Rough figures, taken from calculations and perturbed at random

monoclinic HfO2 (space group P21/c), W on Hf's site; approximate DFT-HSE06; (+/2+) double donor level above the valence band 3.22 eV
4H-SiC (space group P63mc), B on C's site next to a vacancy of C; approximate DFT-HSE06; (-/0) acceptor level above the valence band 2.19 eV